Estimated by a model fitted to DFT

ML-HSE06 predicts that a Mn substitutional on Hf neighboring a S substitutional on O in m-hafnia (remark: shallow levels aren't counted) has a (-1/-2) double acceptor level above the valence band of 3.14 eV.
estimated HSE06 predicts that Be on Si's site next to a vacancy of O in alpha-quartz SiO2 (P3221) (remark: shallow levels aren't counted) has a (-1/-2) double acceptor level above the valence band of 5.62 eV.
ML-predicted HSE06 predicts that a C-site vacancy neighboring interstitial Mn in 4H-silicon carbide (remark: shallow levels aren't counted) has a (0/-1) acceptor level above the valence band of 2.48 eV.